Estimates, from a fitted model

For each compound: ML-estimated elastic constant C12 [GPa]; ML-estimated formation enthalpy [eV/atom]; ML-estimated temperature of fusion [K]; ML-estimated volume per atom [Å³ per atom]
MgNb₂Hg₃Se₉ 23.3 -0.64 1072 25.9
Be₄In₂Ge₂O₁₁ 114 -2.4 1862 10.15
Cu₀.₉Li₀.₁I 26.8 -0.43 826 28.0
LuTi₂Si₂C 88 -0.8 2205 14.97
Nb₀.₁₂O₀.₈₈B₂ (P6/mmm, #191) 107 -1.1 1763 8.72
TbGa₃(BO₃)₄ 170 -2.7 1539 9.54
DyB₄.₇₂P₁.₁₈ (Pm3̄m, #221) 63 -0.68 2537 10.61
Cl₆Rb₃Sb 9.6 -1.7 702 33.4
TiC₀.₆₇₉O₀.₂₉₁ 135 -1.6 2940 10.31
Fe₂.₈₂₅Mn₀.₁Ca₀.₀₈₁Mg₀.₀₆₉In₁.₉Ge₃O₁₂ 114 -1.9 1666 11.49
Pr₁.₉V₀.₁SO₂ 81 -3.5 2228 18.44